ML-HSE06 predicts that the (100) face of Ba$_{2}$P$_{2}$S$_{6}$ (space group P2$_{1}$/c) (from the bulk band edges) has a VBM depth below vacuum of 6.30 eV.
ML-r²SCAN gives Na$_{2}$Al$_{3}$Ge (space group P-1) an estimated band gap of 0.00 eV.
ML-HSE06 gives Ni13Ir3S6O39 (space group R-3m) an estimated band gap of 0.19 eV.
ML-HSE06 predicts that Si$_{Ga}$ in SrGaAlS$_{4}$ (space group P4/nbm) (remark: further charges may be stable) has an ε(0/+1) − E$_{v}$ of 3.44 eV.
ML-r²SCAN predicts that zinc-tantalum-boron metallic glass (52 at.% Zn, 25 at.% Ta and 23 at.% B) (remark: a learned potential made the glass; the modulus is about 15% above a fully relaxed glass's) has an E of 134 GPa.
ML-r²SCAN predicts that Bi$_{2}$SO$_{5}$ (space group Pc) has a CBM effective mass of 0.81 m_e.
ML-r²SCAN predicts that La$_{2}$MgPd (space group P4/mmm) has a modulus of elasticity in shear of 18.1 GPa.
ML-r2SCAN with HSE06 band edges gives Br$_{Bi}$ in GdBi$_{3}$O$_{4}$Br$_{4}$ (space group I4/mmm) (remark: further charges may be stable) an ε(-1/0) − E$_{v}$ of 1.76 eV.
ML-r2SCAN with HSE06 band edges predicts that diamond(110) contacted by ScGa (remark: this method failed a lab check) has an n-type SBH of 4.27 eV.
ML-r2SCAN with HSE06 band edges gives Ge(111) contacted by TiCr$_{2}$ (remark: this method failed a lab check) an n-type SBH of 0.50 eV.
an ML model of a dielectric-dependent hybrid + spin-orbit coupling predicts that Ca0.5Pb0.5SnO3/PbTiO3 on BiAl0.75Sc0.25O3(001) (remark: this method failed a lab check) has a valence band offset (Ca$_{0.5}$Pb$_{0.5}$SnO$_{3}$ relative to PbTiO$_{3}$) of -0.32 eV.
ML-r²SCAN predicts that the (011) face of Y$_{3}$CPt (space group Cmcm) has a work function Φ of 3.06 eV.
ML-r2SCAN+rVV10 gives v$_{Ca}$ (q = 0) in Ca$_{3}$LaAs$_{3}$ (space group R3c) (Ca-rich) a defect formation energy of 4.06 eV.
ML-r²SCAN predicts that Sr in the Mo matrix (T = 600 K) has a grain-boundary segregation free energy ΔG$_{seg}$ of -2.24 eV.
ML-r²SCAN predicts that v$_{O}$ (q = 0) in BaYb$_{2}$Mo$_{4}$O$_{16}$ (space group C2/c) (O-rich) has a defect formation energy of 2.16 eV.
ML-r²SCAN gives (Pm,Mo)O$_{x}$-inserted amorphous SiO$_{2}$/HfO$_{2}$ (inserted cations: 75% Pm, 25% Mo) (remark: a learned potential made the glass; this method failed a lab check; the HfO2 is largely crystalline) a V$_{th}$ shift of -0.423 V.
ML-r²SCAN predicts that the (310) face of SrLa$_{8}$Ir$_{4}$ (space group I4/m) has an E$_{surf}$ of 0.61 J/m2.
ML-r²SCAN gives CuF (space group P-3m1) a bulk modulus B$_{0}$ of 40.2 GPa.
ML-r2SCAN+rVV10 predicts that amorphous Zn49In32Sn19 oxide (remark: a learned potential made the glass) has a volumetric mass density of 6.34 g/cm³.
ML-HSE06 predicts that As$_{i}$ in Sr$_{2}$CaAs$_{2}$ (space group Cmc2$_{1}$) (remark: further charges may be stable) has an ε(-1/0) − E$_{v}$ of 1.03 eV.
an ML model of a dielectric-dependent hybrid + spin-orbit coupling predicts that BaSn0.25Ti0.75O3/K0.5Na0.5TaO3 on PbSnO3(001) (remark: this method failed a lab check) has a conduction band offset (K$_{0.5}$Na$_{0.5}$TaO$_{3}$ relative to BaSn$_{0.25}$Ti$_{0.75}$O$_{3}$) of 0.27 eV.
ML-r²SCAN predicts that Sc4TiIn6Ni3 (space group P4/mmm) has a bulk modulus B$_{0}$ of 92 GPa.
ML-r²SCAN gives (Gd,Ho)O$_{x}$-inserted amorphous SiO$_{2}$/HfO$_{2}$ (inserted cations: 75% Gd, 25% Ho) (remark: a learned potential made the glass; this method failed a lab check; the HfO2 is largely crystalline) a V$_{th}$ shift of -0.419 V.
ML-r2SCAN with HSE06 band edges predicts that InGaP$_{2}$(001) contacted by Sc$_{3}$RuC$_{4}$ (remark: this method failed a lab check) has an n-type SBH of 0.56 eV.